Estimates for ideal, clean interfaces

At the estimated r2SCAN+rVV10 level, I4/mcm CuAl2(101) on Cmcm HfGe2(001) shows a separation work of 2 J/m2.
At the estimated r2SCAN+rVV10 level, Pm-3m LiTl(110) on Fm-3m Al(100) shows a separation work of 1.41 J/m2.
At the estimated r2SCAN+rVV10 level, the monoclinic Pt5Se4(001)/hexagonal Hf(10-11) interface shows a separation work of 3.35 J/m2.
At the estimated r2SCAN+rVV10 level, R-3m PdCoO2(0001) on I41/amd ThCl4(100) (remark: this method failed a lab check: work of separation) shows a separation work of 0.71 J/m2.
According to estimated r2SCAN+rVV10, F-43m CdSe(110) on Fd-3m Ca2Ta2O7(110) has a separation work of 0.4 J/m2.
According to estimated r2SCAN+rVV10, the MgCu2-type ZrW2(100)/cubic RbI(100) interface (remark: this method failed a lab check: work of separation) has a separation work of 0.97 J/m2.
According to estimated r2SCAN+rVV10, the hexagonal Ta2AlC(0001)/hexagonal GaN(10-10) interface (remark: this method failed a lab check: work of separation) has a separation work of 3.99 J/m2.
At the estimated r2SCAN+rVV10 level, the tetragonal PrOI(001)/trigonal BaMg2Sb2(0001) interface shows a separation work of 0.21 J/m2.
According to estimated r2SCAN+rVV10, the cubic PtAl(110)/face-centered cubic Rh(110) interface has a separation work of 4.75 J/m2.
At the estimated r2SCAN+rVV10 level, F-43m BeSe(110) on P2/c ScTaO4(110) shows a separation work of 1.36 J/m2.
At the estimated r2SCAN+rVV10 level, Pm-3m LaZn(110) on Pm-3n Nb3Au(110) shows a separation work of 3.12 J/m2.
At the estimated r2SCAN+rVV10 level, the tetragonal ZrS(001)/cubic MgTe2(100) interface (remark: this method failed a lab check: work of separation) shows a separation work of 0.49 J/m2.
According to estimated r2SCAN+rVV10, the monoclinic V2O5(001)/orthorhombic Ag2GeS3(100) interface has a separation work of 0.22 J/m2.
According to estimated r2SCAN+rVV10, the O-terminated PtCoO2(0001)–In(101) interface (remark: this method has passed no lab check, and failed one on pairs that react) has an ideal work of separation (W_sep) of 2.79 J/m2.
According to estimated r2SCAN+rVV10, the ThO2(110)–Mo(110) interface (remark: this method failed a lab check: a work of adhesion's change between two substrates) has an ideal work of separation (W_sep) of 1.36 J/m2.
At the estimated r2SCAN+rVV10 level, Pm-3m CoAl(110) on Fm-3m Ag(110) shows a separation work of 2.51 J/m2.
According to estimated r2SCAN+rVV10, the orthorhombic Ca2Si(001)/high-temperature BaGeO3(001) interface has a separation work of 0.81 J/m2.
At the estimated r2SCAN+rVV10 level, the cubic SrF2(110)/orthorhombic Sc2Te3(001) interface shows a separation work of 0.68 J/m2.
At the estimated r2SCAN+rVV10 level, the cubic Laves phase LuIr2(110)/cubic BaSnO3(110) interface (remark: this method failed a lab check: work of separation) shows a separation work of 2.95 J/m2.
At the estimated r2SCAN+rVV10 level, the cubic Cu3Au(111)/cubic Fe(111) interface shows a separation work of 3.07 J/m2.
According to estimated r2SCAN+rVV10, the hexagonal CuS(0001)/antifluorite K2Te(111) interface (remark: this method failed a lab check: work of separation) has a separation work of 0.42 J/m2.
According to estimated r2SCAN+rVV10, Im-3m Mo(100) on Pbcn FeAl3Si2(100) has a separation work of 4.35 J/m2.
At the estimated r2SCAN+rVV10 level, the orthorhombic Y3Ge5(001)/cubic ScPd3(100) interface shows a separation work of 3.69 J/m2.
According to estimated r2SCAN+rVV10, the face-centered cubic Rh(100)/t-ZrO2(101) interface (remark: this method failed a lab check: work of separation) has a separation work of 1.59 J/m2.